ML-r2SCAN+rVV10 with HSE06 band edges predicts that Fm-3m TiN (100)/P4/nmm WO3 (001) (remark: this method failed a lab check) has an n-type Schottky barrier of -0.75 eV. ML-r2SCAN+rVV10 with HSE06 band edges gives Fd-3m PrPt2 (111)/Fm-3m ZrO2 (111) (remark: this method failed a lab check; 4f levels left out) an n-type Schottky barrier of 1.01 eV.